Machine-learning estimates, not calculations

| Compound | Method | Remark | Result |
|---|---|---|---|
| film of AgMg (110) on SrO (001) | estimated r2SCAN+rVV10 | this method failed a lab check: a work of adhesion's change between two substrates | interface separation energy 0.7 J/m^2 |
| Nb₃Se₄ (101̄0) grown on tetragonal BaTiO₃ (110) | estimated r2SCAN+rVV10 | this method failed a lab check: work of separation | work of separation per unit area 1.26 J/m^2 |
| Pt₂Si₃ (101̄0) grown on TiAl₃ (001) | estimated r2SCAN+rVV10 | - | work of separation per unit area 3.06 J/m^2 |
| Fm-3m ThGe(100) on R-3m NiBr2(0001) | estimated r2SCAN+rVV10 | this method failed a lab check: work of separation | work of separation per unit area 0.43 J/m^2 |
| Ag (110) grown on KLaO₂ (0001) | estimated r2SCAN+rVV10 | this method failed a lab check: work of separation | work of separation per unit area 0.34 J/m^2 |
| TaC (100) grown on W₂C (111) | estimated r2SCAN+rVV10 | - | work of separation per unit area 3.21 J/m^2 |
| P63/mmc Zr(10-10) on F-43m GaSb(100) | estimated r2SCAN+rVV10 | this method failed a lab check: work of separation | work of separation per unit area 3.04 J/m^2 |
| Bi (0001) grown on HfC (100) | estimated r2SCAN+rVV10 | - | work of separation per unit area 0.7 J/m^2 |
| BeO (112̄0) grown on AgScO₂ (011̄2) | estimated r2SCAN+rVV10 | - | work of separation per unit area 1.71 J/m^2 |
| YH₂ (111) grown on Bi₂Te₂S (0001) | estimated r2SCAN+rVV10 | this method failed a lab check: work of separation | work of separation per unit area 0.84 J/m^2 |
| LaZn₅ (101̄0) grown on SrS (100) | estimated r2SCAN+rVV10 | this method failed a lab check: work of separation | work of separation per unit area 0.95 J/m^2 |
| Pd₂Ge (101̄0) grown on WN (0001) | estimated r2SCAN+rVV10 | - | work of separation per unit area 4.38 J/m^2 |
| Pbcn Rh2S3(100) on Pm-3m CsBr(110) | estimated r2SCAN+rVV10 | - | work of separation per unit area 0.44 J/m^2 |
| LaCd (111) grown on RuAl₂ (101) | estimated r2SCAN+rVV10 | this method failed a lab check: work of separation | work of separation per unit area 2.21 J/m^2 |
| Tc (0001) grown on Y₂C₃ (110) | estimated r2SCAN+rVV10 | - | work of separation per unit area 2.73 J/m^2 |
| Ba₃As₂O₈ (0001) grown on KI (110) | estimated r2SCAN+rVV10 | - | work of separation per unit area 0.37 J/m^2 |
| RuO₂ (100) grown on tetragonal MoO₂ (100) | estimated r2SCAN+rVV10 | - | work of separation per unit area 0.81 J/m^2 |
| Pm-3m PrB6(111) on Pm-3m SrMg(111) | estimated r2SCAN+rVV10 | - | work of separation per unit area 1.74 J/m^2 |
| Ti₂N (111) grown on NbIr (110) | estimated r2SCAN+rVV10 | - | work of separation per unit area 5.08 J/m^2 |
| Ti₉Se₂ (100) grown on MoB (001) | estimated r2SCAN+rVV10 | - | work of separation per unit area 4.54 J/m^2 |
| I4/m Nb5Te4(110) on Fm-3m Al(110) | estimated r2SCAN+rVV10 | - | work of separation per unit area 0.84 J/m^2 |
| Al(001) on Nb2O5(111) (B-type pentoxide structure) | estimated r2SCAN+rVV10 | this method failed a lab check: a work of adhesion's change between two substrates | interface separation energy 1.37 J/m^2 |
| Ce(111) on Al2O3(01−12) (corundum structure) | estimated r2SCAN+rVV10 | this method failed a lab check: a work of adhesion's change between two substrates | interface separation energy 1.6 J/m^2 |
| Pn-3m Ag2O(100) on Fm-3m HgF2(111) | estimated r2SCAN+rVV10 | - | work of separation per unit area 1.09 J/m^2 |